README: all listed values are machine-learned estimates of what the stated method would give and should not be cited as calculations or measurements. Some random noise has been added.

ML-estimated HSE06 defect binding energy (pair and separate parts all uncharged, positive means bound) for zinc-blende GaP containing interstitial Fe and the Fe_i defect as nearest neighbours: 1.6 eV.
The entry for the first-neighbour pair formed by Ni substituting for In and a vacancy on the Ga sublattice in In0.5Ga0.5As, with In and Ga in alternate (001) planes (the real alloy is mostly random) records the ML-estimated HSE06 binding energy (cost of moving the two defects far apart, all species neutral) as about 0.0 eV.
The ML-estimated HSE06 value of the defect-defect binding energy for the nearest-neighbour pair of vanadium at an interstitial site and a single La atom replacing Ga in wurtzite GaN (remark: all defects neutral) is 0.9 eV.
Estimated pair binding energy for Te at a site normally held by O next to an extra Sc atom between lattice sites in BeO (remark: all defects neutral) (ML-estimated HSE06): -0.5 eV.
The ML-estimated HSE06 number for the binding energy of one Li atom in place of a host Ce atom adjacent to the Bi-on-O substitution in CeO2 (remark: all defects neutral) is about 5.59 eV.
The ML-estimated HSE06 result for the neutral-pair binding energy (positive when the pair is more stable than its separate neutral parts) of an extra Nb atom between lattice sites with interstitial Ru as its nearest neighbour in zinc-blende ZnSe is 2.67 eV.
We report the ML-estimated HSE06 binding energy (energy released when two neutral defects form a neutral pair) for one Zn atom in an interstitial position and one Br atom in place of a host O atom in adjacent positions in the SrTiO3 (I4/mcm) lattice as about 0.3 eV.
For Te occupying one O site as a nearest neighbour of Ga at a site normally held by Zr in monoclinic ZrO2, the ML-estimated HSE06 neutral-state binding energy is about 2.68 eV.
The ML-estimated HSE06 value of the pair binding energy for a pair of adjacent defects in rutile TiO2 comprising the Cu_i defect and C on the O sublattice (remark: all defects neutral) is 1.8 eV.
